# Machine-learning estimates for possibly hypothetical materials (not simulated directly)

When Sr3CeTe2N6 (C2/m) is calculated with ML-r2SCAN, the r2SCAN gap without SOC is 0.92 eV. When Gd3 O6 Ru1 (P21/c) is calculated with ML-r2SCAN, the r2SCAN gap without SOC is 0.58 eV. We ran ML-r2SCAN on H20 O6 S22 Si8 (P-1) and found that its r2SCAN gap without SOC is 3.82 eV. When F4 Se1 Y2 (R-3m) is calculated with ML-r2SCAN, the r2SCAN gap without SOC is 3.66 eV. We ran ML-r2SCAN on As1 At1 Na6 S5 (C2/m) and found that its r2SCAN gap without SOC is 1.78 eV. When K1 Na1 Te5 (Pnma) is calculated with ML-r2SCAN, the r2SCAN gap without SOC is 0.60 eV. When ordered Hg0.8Zn0.2Te (I-4) is calculated with ML-r2SCAN, the r2SCAN gap without SOC is 0.07 eV. We ran ML-r2SCAN on Al1 As2 Na1 Rb2 (C2/c) and found that its r2SCAN gap without SOC is 1.33 eV. We ran ML-r2SCAN on ZnO2 (zinc peroxide) (Pbca) and found that its r2SCAN gap without SOC is 2.34 eV. When Ge1 N4 Si1 W1 (R3m) is calculated with ML-r2SCAN, the r2SCAN gap without SOC is 1.52 eV. We ran ML-r2SCAN on Ge1 H3 O8 Y3 (P21/m) and found that its r2SCAN gap without SOC is 4.90 eV. When PbClF (lead chlorofluoride) (P4/nmm) is calculated with ML-r2SCAN, the r2SCAN gap without SOC is 4.00 eV. When As2 Ca1 O4 (Cm) is calculated with ML-r2SCAN, the r2SCAN gap without SOC is 3.98 eV. We ran ML-r2SCAN on ordered Ba0.4Sr0.4Ca0.2TiO3 (Pm) and found that its r2SCAN gap without SOC is 2.37 eV. We ran ML-r2SCAN on Rb2ZnCdBr6 (I-42m) and found that its r2SCAN gap without SOC is 2.90 eV. We ran ML-r2SCAN on O12 Sb2 Sr6 Zn1 (C2/m) and found that its r2SCAN gap without SOC is 3.11 eV. When I6 O4 Pr3 Ta1 (P63/m) is calculated with ML-r2SCAN (remark: 4f levels left out), the r2SCAN gap without SOC is 2.26 eV. We ran ML-r2SCAN on K1 Pt1 S2 (R-3m) and found that its r2SCAN gap without SOC is 0.84 eV. We ran ML-r2SCAN on CdCa2Ge3S9 (P-1) and found that its r2SCAN gap without SOC is 2.54 eV. We ran ML-r2SCAN on LiMg2TcN4 (P21/m) and found that its r2SCAN gap without SOC is 1.86 eV. We ran ML-r2SCAN on Al1 Na3 S7 Si2 (Pnma) and found that its r2SCAN gap without SOC is 3.70 eV. When Ca2CdBiSb (Cmc21) is calculated with ML-r2SCAN, the r2SCAN gap without SOC is 0.41 eV. We ran ML-r2SCAN on Cu1 O3 Si1 (R3c) and found that its r2SCAN gap without SOC is 1.75 eV. When C13H16O4Se2 (P21) is calculated with ML-r2SCAN, the r2SCAN gap without SOC is 3.46 eV.